Machine-learning estimates, not calculations

We ran surrogate r²SCAN+rVV10 on Pm-3m ThRh3(110) on Cmcm Sr2Ta2O7(010) (remark: this method failed a lab check: work of separation) and found that its interfacial work of separation is 1.5 J m⁻².

When a Nb(110)/Ta-terminated TaB₂(0001) stack is calculated with surrogate r²SCAN+rVV10 (remark: this method has passed no lab check, and failed one on pairs that react), the interfacial work of separation is 5.4 J m⁻².

When NbRuSb(110) with a HfS₃(001) overlayer is calculated with surrogate r²SCAN+rVV10, the interfacial work of separation is 1.4 J m⁻².

When P(010) with an AuSn₄(010) overlayer is calculated with surrogate r²SCAN+rVV10 (remark: this method failed a lab check: work of separation), the interfacial work of separation is 0.4 J m⁻².

When RbF(100) with a CuScO₂(11-20) overlayer is calculated with surrogate r²SCAN+rVV10, the interfacial work of separation is 1 J m⁻².

We ran surrogate r²SCAN+rVV10 on I4/mmm MoSi2(001) on Pm-3m HoTl(111) and found that its interfacial work of separation is 2.7 J m⁻².

We ran surrogate r²SCAN+rVV10 on GaF₃(01-12) with a Cu₃Al(001) overlayer (remark: this method failed a lab check: work of separation) and found that its interfacial work of separation is 0.6 J m⁻².

When MgO(100) with a Mg₃NF₃(100) overlayer is calculated with surrogate r²SCAN+rVV10, the interfacial work of separation is 2.1 J m⁻².

We ran surrogate r²SCAN+rVV10 on P63/mmc Be(0001) on Fm-3m ScB12(111) and found that its interfacial work of separation is 4.5 J m⁻².

When LaB₆(111) with a SrMg(100) overlayer is calculated with surrogate r²SCAN+rVV10, the interfacial work of separation is 1.4 J m⁻².

When hexagonal Si₃N₄(0001) with a BaF₂(111) overlayer is calculated with surrogate r²SCAN+rVV10, the interfacial work of separation is 2.4 J m⁻².

We ran surrogate r²SCAN+rVV10 on NiSi₂(111) with a Nb₃Te(111) overlayer and found that its interfacial work of separation is 3.4 J m⁻².

We ran surrogate r²SCAN+rVV10 on PbSe(111) with a LaGa₂(0001) overlayer (remark: this method failed a lab check: work of separation) and found that its interfacial work of separation is 1.9 J m⁻².

When Pd₂Si(10-10) with a Cu₃Al(100) overlayer is calculated with surrogate r²SCAN+rVV10, the interfacial work of separation is 3.1 J m⁻².

When Fm-3m TaN(100) on P63/mcm Zr5Si3(10-10) is calculated with surrogate r²SCAN+rVV10, the interfacial work of separation is 3.3 J m⁻².

We ran surrogate r²SCAN+rVV10 on Cmcm NiB(111) on P21/m ZrTe3(001) and found that its interfacial work of separation is 0.7 J m⁻².